Surrogate-model predictions

## CuBr(111)A/GaAs(111)B stack
ML-predicted r2SCAN+rVV10 results
ideal work of separation: 1.33 J/m²

## Bi2Ru2O7(100)/NaF(100) stack
ML-predicted r2SCAN+rVV10 results
remark: this method failed a lab check: work of separation
ideal work of separation: 0.56 J/m²

## V(110)/MoSi2(101) (molybdenum disilicide type) interface
ML-predicted r2SCAN+rVV10 results
remark: this method has passed no lab check, and failed one on pairs that react
ideal work of separation: 4.59 J/m²

## ZnCO3(10-14)/Bi2O2Te(112) stack
ML-predicted r2SCAN+rVV10 results
ideal work of separation: 0.45 J/m²

## Pm-3m Pd3Sn(110) on P63/mcm Hf5Ge3(10-11)
ML-predicted r2SCAN+rVV10 results
ideal work of separation: 3.99 J/m²

## HgPo(100)/YB2(10-11) stack
ML-predicted r2SCAN+rVV10 results
ideal work of separation: 1.96 J/m²

## P6/mmm YSi2(11-20) on Pmn21 Cu2ZnSiS4(010)
ML-predicted r2SCAN+rVV10 results
remark: this method failed a lab check: work of separation
ideal work of separation: 0.76 J/m²

## Pa-3 PdAs2(100) on Fm-3m SrSe(100)
ML-predicted r2SCAN+rVV10 results
remark: this method failed a lab check: work of separation
ideal work of separation: 0.6 J/m²

## NiAl(110)/Ca(110) stack
ML-predicted r2SCAN+rVV10 results
ideal work of separation: 1.77 J/m²

## β-Co(111)/hexagonal ZnS(10-10) [4H polytype] stack
ML-predicted r2SCAN+rVV10 results
remark: this method failed a lab check: work of separation
ideal work of separation: 1.43 J/m²

## I4/mcm Co2B(101) on Pnma SrIn2O4(001)
ML-predicted r2SCAN+rVV10 results
remark: this method failed a lab check: work of separation
ideal work of separation: 1.58 J/m²

## monoclinic MoO2(010)/YSe(100) stack
ML-predicted r2SCAN+rVV10 results
ideal work of separation: 1.94 J/m²

## NbSb2(10-1)/GdVO4(100) stack
ML-predicted r2SCAN+rVV10 results
remark: this method failed a lab check: work of separation
ideal work of separation: 0.36 J/m²

## PaIr3(111)/LaInO3(110) stack
ML-predicted r2SCAN+rVV10 results
remark: this method failed a lab check: work of separation
ideal work of separation: 2.75 J/m²

## Pb(111) on RuB2(210) (ruthenium diboride structure)
ML-predicted r2SCAN+rVV10 results
remark: this method has passed no lab check, and failed one on pairs that react
ideal work of separation: 1.59 J/m²

## RuB2(001)/Cu3Al(100) stack
ML-predicted r2SCAN+rVV10 results
ideal work of separation: 3.59 J/m²

## Fd-3m LaRu2(110) on F-43m GaSb(110)
ML-predicted r2SCAN+rVV10 results
remark: this method failed a lab check: work of separation
ideal work of separation: 2.32 J/m²

## Nb(110) on CoSi(001) (FeSi structure)
ML-predicted r2SCAN+rVV10 results
remark: this method has passed no lab check, and failed one on pairs that react
ideal work of separation: 4.34 J/m²

## Ru(0001)/PdGe(111) stack
ML-predicted r2SCAN+rVV10 results
ideal work of separation: 3.64 J/m²

## Tb(10-11)/TiH2(101) stack
ML-predicted r2SCAN+rVV10 results
ideal work of separation: 2.25 J/m²

## Pm-3m YbPd(110) on P-43m Cu3TaSe4(110)
ML-predicted r2SCAN+rVV10 results
remark: this method failed a lab check: work of separation
ideal work of separation: 1.62 J/m²

## TmNiSb(110)/Ba2CaWO6(112) stack
ML-predicted r2SCAN+rVV10 results
ideal work of separation: 1.75 J/m²

## CoAl(110)/Zr-terminated CaZrO3(010) (orthorhombic perovskite type) interface
ML-predicted r2SCAN+rVV10 results
remark: this method failed a lab check: a work of adhesion's change between two substrates
ideal work of separation: 1.44 J/m²

## NiSi2(111)/Cs(110) stack
ML-predicted r2SCAN+rVV10 results
ideal work of separation: 1 J/m²